# A fitted model's guesses (not simulated directly)

| Formula | Functional | Remark | Effective gate work function φ_m,eff [eV] |
|---|---|---|---|
| largely disordered La3Mo gate electrode on amorphous HfSiO4, with 7 interfacial O atoms per nm² | ML-DFT-r2SCAN | a learned potential made the glass; this method failed a lab check | 3.51 |
| Sr3Cr gate electrode on amorphous SiO2 | ML-DFT-r2SCAN | a learned potential made the glass; this method failed a lab check | 2.94 |
| Mn3Mg on amorphous Al2O3 | ML-DFT-r2SCAN | a learned potential made the glass; this method failed a lab check | 3.46 |
| Al3Hf gate electrode on amorphous SiO2 | ML-DFT-r2SCAN | a learned potential made the glass; this method failed a lab check | 3.96 |